Machine-learning estimates, not calculations

Pm-3m NbO(100) on P3121 BiPO4(10-10) was studied in ML-estimated r2SCAN+rVV10 (remark: this method failed a lab check: work of separation), where its interfacial work of separation equals 2.1 J/m2.

Within ML-estimated r2SCAN+rVV10, the RuAl(110)/CdF2(110) interface (remark: this method failed a lab check: a work of adhesion's change between two substrates) is found to have an interfacial work of separation of 1.6 J/m2.

Within ML-estimated r2SCAN+rVV10, CaZrO3(100) covered by NbIr(110) (remark: this method failed a lab check: work of separation) is found to have an interfacial work of separation of 2.1 J/m2.

CaI2(0001) covered by cubic ZnS(110) was studied in ML-estimated r2SCAN+rVV10, where its interfacial work of separation equals 0.2 J/m2.

I4/mcm Zr2Si(211) on P6/mmm YSi2(10-11) was studied in ML-estimated r2SCAN+rVV10, where its interfacial work of separation equals 2.6 J/m2.

Within ML-estimated r2SCAN+rVV10, Li2S(111) covered by NbB2(0001) (remark: this method failed a lab check: work of separation) is found to have an interfacial work of separation of 1 J/m2.

Within ML-estimated r2SCAN+rVV10, SrCN2(11-20) covered by Au(110) (remark: this method failed a lab check: work of separation) is found to have an interfacial work of separation of 0.9 J/m2.

Within ML-estimated r2SCAN+rVV10, AlInP2(001) [zincblende (100)] covered by SiC(100) (F-43m) is found to have an interfacial work of separation of 2.2 J/m2.